Machine-learning estimates, not calculations

Calculations on a TaC(100) (Fm-3m)/Ge2Sb2Te5(0001) (P-3m1) junction with ML-estimated r2SCAN+rVV10 (remark: this method failed a lab check: work of separation) yield a work of separation W_sep of 0.7 J m-2.

With ML-estimated r2SCAN+rVV10, we obtain for Pm-3m Ni3Si(110) on R-3m RbDyO2(10-14) (remark: this method failed a lab check: work of separation) a work of separation W_sep of 1.79 J m-2.

With ML-estimated r2SCAN+rVV10, we obtain for Fm-3m TaN(100) on F-43m BP(100) (remark: this method failed a lab check: work of separation) a work of separation W_sep of 3.31 J m-2.

Calculations on P6/mmm ZrB2(0001) on R-3m B6O(0001) with ML-estimated r2SCAN+rVV10 (remark: this method failed a lab check: work of separation) yield a work of separation W_sep of 5.03 J m-2.

With ML-estimated r2SCAN+rVV10, we obtain for a ThP(100) (Fm-3m)/Ag2BaGeS4(110) (I-42m) junction (remark: this method failed a lab check: work of separation) a work of separation W_sep of 1.1 J m-2.

Calculations on In(101) bonded to Zr-terminated ZrB2(0001) (aluminium diboride type) with ML-estimated r2SCAN+rVV10 (remark: this method has passed no lab check, and failed one on pairs that react) yield a work of separation W_sep of 3.03 J m-2.

With ML-estimated r2SCAN+rVV10, we obtain for a Sr3SnO(110) (Pm-3m)/Ru2B3(10-10) (P6_3/mmc) junction a work of separation W_sep of 1.67 J m-2.

With ML-estimated r2SCAN+rVV10, we obtain for Pm-3m FeNi3(111) on I4/mcm Ta2Ni(110) a work of separation W_sep of 5.33 J m-2.